Surrogate-model predictions

According to estimated r²SCAN, Mo_i migration in AlAs (triply positive) has a migration barrier of 1.82 eV.
At the surrogate r²SCAN level, diffusion of nitrogen-site niobium via nitrogen vacancies in TiN shows a migration barrier of 3.92 eV.
According to surrogate r²SCAN, diffusion of zinc-site niobium via zinc vacancies in ZnTe (net charge 0) has a migration barrier of 1.56 eV.
At the ML-r²SCAN level, B_i migration in In2O3 (space group Ia-3, #206) (bixbyite, singly positive) shows a migration barrier of 1.63 eV.